Estimated by a model fitted to DFT

With ML-r2SCAN+rVV10, we obtain for CsS (011) covered by t-HfO2 (101) a work of separation of 0.39 J/m². Calculations on chromia (0001) covered by lithium niobite (0001) with ML-r2SCAN+rVV10 yield a work of separation of 2.31 J/m².